Neither calculated nor measured, every value below is a machine-learned model's estimate of what the named method would find. Some random noise has been added.

Within the ML-estimated HSE06 approximation, the association energy (neutral pair from neutral constituents, energy cost of separating the pair) for a Mg_Ge-Na_Ge pair in Ge (germanium) takes the value about 1.95 eV.
Next is the Rh(001)-on-quartz-structured SiO<sub>2</sub>(0001) interface carrying 1.9e14 atoms/cm² of chlorine (remark: this method failed a lab check: a work of adhesion's change between two substrates), where ML-estimated r2SCAN+rVV10 puts the work of separation (relaxed, with the impurity staying on whichever surface gives the lower energy) at 0.38 J/m2.
Note on Br_Ge–Cu_Ge in zincblende SiGe (chemically ordered alloy): association energy (positive means attraction) for neutral defects with ML-estimated HSE06 is about 1.92 eV.
The ML-estimated r²SCAN value of the relaxed adhesion energy (work per area to split the interface, minimized over which surface keeps the impurity) for the Sb(0001)/rutile-structured TiO<sub>2</sub>(110) stack with 1.3e15 atoms/cm² of sulfur between the layers (remark: not checked against measurements) is 0.12 J/m2.
The ML-estimated r²SCAN functional places the relaxed work of separation for K(110) on Hf-ended HfB<sub>2</sub>(0001) with sulfur at 10.0 atoms per nm² trapped beneath the film (remark: not checked against measurements) at 0.9 J/m2.
At the ML-estimated r2SCAN+rVV10 level, the relaxed work of separation (impurity left on the energetically preferred surface) for the Pt(001)/SrHfO<sub>3</sub>(001) interface after the addition of carbon at a dose of 9.6e14 cm^-2 (remark: this method failed a lab check: a work of adhesion's change between two substrates) is 1.5 J/m2.
For reference, the ML-estimated HSE06 E_bind (isolated defects minus complex) for neutral pair from neutral constituents for the scandium-oxygen pair (Sc_Ge–O_i) in zinc-blende SiGe (modeled as an ordered alloy) is 1.8 eV.
ML-estimated r2SCAN+rVV10 predicts the work of separation for HfC(001) coated with Fe(110), with silicon impurities at 5.3e14 cm⁻² at the boundary (remark: this method has passed no lab check, and failed one on pairs that react) to be 2.7 J/m2.
